Crystal, Space group, Method, Remark, Predicted min. direct gap [eV]
HfO15Pu2Sb4, P2_1/c, ML-r2SCAN+U, -, 1.0
CsHfNaS3, C2/c, ML-r2SCAN+rVV10, -, 2.7
CdCuO6Se2, P2_1/c, ML-HSE06, -, 3.9
CaGa2C2, P1, ML-HSE06, -, 1.7
As8MgSe2Si4, R3m, ML-HSE06, -, 1.5
Ca4O5Pb, I4, ML-r²SCAN, -, 3.1
Cs3AsS3, P213, ML-HSE06, -, 3.6
Os3S5Se, P2_12_12_1, ML-HSE06, -, 1.3
Nd4O11V2, P1, ML-r²SCAN, 4f levels left out, 3.1
RbCuCl, I4/mmm, ML-HSE06, -, 1.9
Ho(TeO3)Br, Pnma, ML-r²SCAN, 4f levels left out, 4.2